ML-r2SCAN meta-GGA predicts that orthorhombic InGa<sub>3</sub>S<sub>4</sub> (space group Pnma, #62) has a shear modulus of 19.0 GPa.
ML-r²SCAN+rVV10 gives triclinic C<sub>17</sub>H<sub>12</sub>F<sub>4</sub>O(100) surface (space group P-1, #2) (from the bulk band edges) a VBM depth below vacuum of 5.54 eV.
ML-r2SCAN meta-GGA predicts that triclinic LiTaWN<sub>4</sub>(110) surface (space group P-1, #2) has a γ<sub>surf</sub> of 0.92 J/m2.
ML-HSE06 hybrid DFT gives tetragonal TlGe<sub>3</sub>S<sub>16</sub>(101) surface (space group I4<sub>1</sub>/a, #88) (from the bulk band edges) a VBM depth below vacuum of 6.41 eV.
ML-r2SCAN meta-GGA predicts that the (11-23) surface of Hf3Ag (space group R-3c) has an electron work function of 3.91 eV.
ML-r²SCAN with HSE06's shift gives amorphous aluminum magnesium zirconium silicon oxide (Mg/(Al+Mg+Zr+Si) = 0.27, Zr/(Al+Mg+Zr+Si) = 0.21, Si/(Al+Mg+Zr+Si) = 0.07) (remark: a learned potential made the glass; this method failed a lab check) an estimated Tauc band gap of 5.60 eV.
ML-HSE06 on a learned potential's paths predicts that F vacancy migration in monoclinic Cu<sub>2</sub>(PO<sub>4</sub>)F (space group C2/c, #15) (ion charge: -1, path: the easiest) has a migration energy barrier of 0.12 eV.
ML-r²SCAN+rVV10 with HSE06 band edges predicts that rutile-structured MgF<sub>2</sub>(100) with a Cr(110) overlayer has an E<sub>c</sub> − E<sub>F</sub> at the interface of 2.75 eV.
ML-HSE06 hybrid DFT gives rhombohedral ZnRh<sub>2</sub>SiS<sub>6</sub> (space group R-3m, #166) an electronic contribution to the dielectric constant of 10.0.
ML-HSE06 hybrid DFT gives tetragonal Mn<sub>2</sub>SiO<sub>6</sub> (space group P4<sub>2</sub>/mnm, #136) an estimated electronic band gap of 2.20 eV.
ML-HSE06 hybrid DFT predicts that monoclinic SeC<sub>5</sub>O<sub>6</sub>N<sub>2</sub>H<sub>2</sub> (space group C2/c, #15) has an estimated electronic band gap of 2.76 eV.
ML-HSE06 hybrid DFT predicts that BaAlNbO5 (space group C2/c) has an estimated electronic band gap of 4.55 eV.
ML-r²SCAN+rVV10 predicts that YSc2Te3 (space group P63/mmc) has a plasma frequency ω<sub>p</sub> of 3.05 eV.
ML-r²SCAN+rVV10 with HSE06 band edges gives ScN(100) covered by Al(100) (remark: this method failed a lab check) an E<sub>c</sub> − E<sub>F</sub> at the interface of -0.06 eV.
ML-HSE06 + spin-orbit coupling predicts that the interface of InP with In<sub>0.25</sub>Al<sub>0.75</sub>As grown on GaSb(001) (remark: this method failed a lab check) has a band offset VBM(InP) − VBM(In<sub>0.25</sub>Al<sub>0.75</sub>As) of -0.12 eV.
ML-r2SCAN meta-GGA predicts that amorphous Fe61Nb16Si14Ta9 (remark: a learned potential made the glass) has a density of 8.59 g/cc.
ML-r2SCAN meta-GGA gives amorphous Ga38Ag34Zn28 oxide (remark: a learned potential made the glass) an ε(0) of 13.4.
ML-RPBE predicts that the (10-14) surface of Y8NSe3S3 (space group R-3m) has a H adsorption energy (RPBE) of -0.69 eV.
ML-r2SCAN meta-GGA predicts that Cs<sub>2</sub>NaErF<sub>6</sub> double perovskite (remark: without LO-TO splitting) has a maximum zone-center phonon frequency (no LO-TO splitting) of 461 cm⁻¹.
ML-r²SCAN+rVV10 predicts that a-Se-Hf-As (34 at.% Hf and 17 at.% As, balance Se) (remark: a learned potential made the glass) has an energy of formation from the elements of -1.17 eV per atom.
ML-r²SCAN+U predicts that triclinic NiCo<sub>2</sub>F<sub>8</sub> (space group P1, #1) (remark: without LO-TO splitting) has a maximum zone-center phonon frequency (no LO-TO splitting) of 622 cm⁻¹.
ML-DD-RSH-CAM gives a Nb-for-Ti substitution (Nb<sub>Ti</sub>) in orthorhombic Pb<sub>3</sub>Ti<sub>2</sub>O<sub>7</sub> (space group Cmc2<sub>1</sub>, #36) (remark: further charges may be stable) an ε(0/+) − E<sub>v</sub> of 3.13 eV.
ML-r2SCAN meta-GGA gives tetragonal dicopper telluride (space group P4<sub>3</sub>2<sub>1</sub>2, #96) (absolute temperature 300 K) a lattice contribution to thermal conductivity in the isotopically pure limit of 0.98 W/mK.
ML-r²SCAN+rVV10 predicts that a Pt(100)/RbBr(100) junction (remark: this method failed a lab check) has a work of separation (WoS) of 0.63 J/m2.